| Crystal | Space group | Case | Method | Remark | Result |
|---|---|---|---|---|---|
| amorphous S70Hf30 oxide | - | - | ML-r2SCAN+rVV10 | a learned potential made the glass | Young's modulus 56 GPa |
| orthorhombic SrIn$_6$Sn | Cmmm | (201)-oriented surface | an ML model of the study of adsorption in HSE06+D4 (starting from r2SCAN's structures) | - | HSE06-D4 adsorption energy of HCOO -2.08 eV |
| Cd$_{0.4375}$Mg$_{0.5625}$S$_{0.9375}$Se$_{0.0625}$/In$_{0.75}$Al$_{0.25}$As$_{0.4375}$P$_{0.5625}$ heterojunction, strained to In$_{0.625}$Ga$_{0.375}$As (001) | - | - | ML-HSE06 + SOC | this method failed a lab check | VBM of the first layer relative to the second layer -1.40 eV |
| orthorhombic V$_4$B$_3$ | Cmcm | - | ML-DFT (r2SCAN) | - | modulus of rigidity 210 GPa |
| AuZn/4H-SiC(000$\bar{1}$) | - | - | ML-r2SCAN with HSE06 band edges | this method failed a lab check | E$_c$ − E$_F$ at the interface 2.59 eV |
| amorphous Ge-Se-Sb-S (32 at.% Se, 14 at.% Sb and 9 at.% S, balance Ge) | - | - | ML-r2SCAN+D3 | a learned potential made the glass | predicted E$_g$ excluding tail states 1.25 eV |
| monoclinic Zn$_{19}$Hf$_{11}$Zr$_8$FeN$_{40}$ | Cm | - | ML-DFT (r2SCAN) | - | modulus of rigidity 85 GPa |
| rhombohedral Cs$_4$MgI$_6$ | R$\bar{3}$c | (01$\bar{1}$2)-oriented surface | ML-DFT (r2SCAN) | - | surface formation energy 0.12 J/m² |